a-Al0.46Si0.31Sc0.23Ox was studied in ML-HSE (remark: a learned potential made the glass), where its predicted Eg including tail states equals 5.54 eV.
Within ML-r2SCAN+D3, a-Si–Sb–Te–S (14 at.% Si, 12 at.% Sb, 68 at.% Te and 6 at.% S) (remark: a learned potential made the glass) is found to have a predicted electronic gap not counting tail states of 1.12 eV.
Within ML-HSE, H at an interstitial site in SnO2 (tin dioxide) in Pbcn (remark: further charges may be stable) is found to have a transition level ε(+/0) measured from the VBM of 3.14 eV.
an Ir2Si/AlP(001) Schottky junction was studied in ML-r²SCAN, where its interface energy equals 0.73 J/m^2.